Machine-learning estimates, not calculations

{"formula": "sphalerite (ZnS)", "case": "Si replacing a S atom next to a Zn vacancy", "xc": "ML-estimated HSE06", "remark": "shallow levels aren't counted", "thermodynamic 0/-2 level above the valence band [eV]": 1.82}
{"formula": "theta-Al2O3", "case": "complex of a C atom occupying an Al site and Sc at an Al site", "xc": "estimated HSE06", "remark": "shallow levels aren't counted", "0/-1 level, VBM-referenced [eV]": 4.64}
{"formula": "cubic Y2O3", "sg": "Ia-3", "case": "Ca occupying one Y site with Ti occupying one Y site as its nearest neighbour", "xc": "surrogate HSE06", "binding energy (positive if they attract) (Ca_Y(-1) + Ti_Y(0) → Ca_Y–Ti_Y(-1)) [eV]": 0.14}
{"formula": "monoclinic ZrO2", "sg": "P21/c", "case": "Na interstitial as a nearest neighbour of substitutional Ba on the Zr site", "xc": "estimated HSE06", "remark": "shallow levels aren't counted", "location of ε(+1/-1) above the valence band edge [eV]": 1.45}
{"formula": "zinc-blende ZnSe", "sg": "F-43m", "case": "C_i interstitial beside fluorine on the selenium site", "xc": "surrogate HSE06", "remark": "shallow levels aren't counted", "transition level above valence band (+1/0) [eV]": 1.21}
{"formula": "zinc-blende CdTe", "case": "C_Cd substitution next to a carbon atom occupying a tellurium site", "xc": "ML-predicted HSE06", "neutral complex dissociation energy [eV]": 2.62}
{"formula": "rhombohedral LaAlO3", "sg": "R-3c", "case": "nearest-neighbor pair of a sodium atom at an interstitial site and a copper atom at an interstitial site", "xc": "estimated HSE06", "complex binding energy for total charge +2 [eV]": 0.08}
{"formula": "HfZrO4", "sg": "Pc", "case": "B on the Zr sublattice with the Mg-on-Hf substitution as its nearest neighbour, an ordered alloy", "xc": "estimated HSE06", "remark": "shallow levels aren't counted", "0/-1 thermodynamic level (from VBM) [eV]": 1.32}
{"formula": "orthorhombic Si2N2O", "case": "single Li atom replacing Si as a nearest neighbour of the In-on-Si substitution", "xc": "ML-estimated HSE06", "remark": "shallow levels aren't counted", "depth of the -1/-2 level below the CBM [eV]": 4.57}
{"formula": "2H-MoS2", "sg": "P63/mmc", "case": "substitutional Al on the Mo sublattice paired with a vacant S site", "xc": "ML-estimated HSE06", "binding energy (positive if they attract) (Fermi level at mid-gap) [eV]": 0.58}
{"formula": "alpha-quartz SiO2", "sg": "P3221", "case": "nearest-neighbor pair of a N atom at an interstitial site and Ga in place of one Si atom", "xc": "ML-HSE06", "remark": "shallow levels aren't counted", "transition level above valence band (0/-1) [eV]": 4.25}
{"formula": "rock-salt MgO", "case": "nearest-neighbor pair of a chromium atom at an interstitial site and selenium at an oxygen site", "xc": "estimated HSE06", "remark": "shallow levels aren't counted", "transition level for +1/0 relative to the VBM [eV]": 4.93}
{"formula": "bulk 2H-WSe2", "case": "Hf_W-Si_W pair", "xc": "ML-estimated HSE06", "remark": "shallow levels aren't counted", "distance of the 0/-1 level below the conduction band [eV]": 1.32}
{"formula": "β-Si3N4", "case": "nearest-neighbour pair of the Be interstitial and the O_i defect", "xc": "estimated HSE06", "remark": "shallow levels aren't counted", "transition level above valence band (0/-2) [eV]": 4.86}
{"formula": "tetragonal GeO2", "case": "C on the Ge sublattice and one Mo atom in place of a host Ge atom side by side", "xc": "surrogate HSE06", "remark": "shallow levels aren't counted", "0/-1 ionization level above the VBM [eV]": 3.73}
{"formula": "β-Ga2O3", "sg": "C2/m", "case": "single S atom replacing O immediately neighbouring one La atom in place of a host Ga atom", "xc": "estimated HSE06", "pair binding energy for a Fermi level at the conduction band's bottom [eV]": -0.24}
{"formula": "cubic diamond (C)", "case": "B_C-F_i complex", "xc": "ML-predicted HSE06", "remark": "shallow levels aren't counted", "ε(-1/-2) − E_V [eV]": 1.68}
{"formula": "AlN", "sg": "P63mc", "case": "Fe_Al + V_Al complex carrying total charge -2, wurtzite", "xc": "ML-predicted HSE06", "rate-limiting migration barrier [eV]": 2.52}
{"formula": "SnO2", "case": "mobile interstitial Mo, q = +4, rutile", "xc": "ML-estimated r2SCAN", "migration enthalpy [eV]": 1.4}
{"formula": "InP", "case": "substitutional Se on the P sublattice diffusing with a P vacancy [+1], zinc-blende", "xc": "estimated r2SCAN", "migration barrier [eV]": 2.23}
{"formula": "HfO2", "case": "In in interstitial configuration in the +1 charge state, monoclinic", "xc": "surrogate HSE06", "migration enthalpy [eV]": 2.19}
{"formula": "Cu2O", "sg": "Pn-3m", "case": "interstitial Co in the 0 charge state, cuprite", "xc": "estimated r2SCAN", "migration enthalpy [eV]": 0.5}
{"formula": "beta-SiC", "case": "substitutional Be on the Si sublattice paired with substitutional Te on the C sublattice", "xc": "estimated HSE06", "association energy for Be_Si(-1) + Te_C(+2) → Be_Si–Te_C(+1) [eV]": 2.42}
{"formula": "α-SnO", "case": "B at a site normally held by Sn and substitutional Ta on the Sn site side by side", "xc": "ML-HSE06", "energy released by the reaction B_Sn(-1) + Ta_Sn(+1) → B_Sn–Ta_Sn(0) [eV]": 0.39}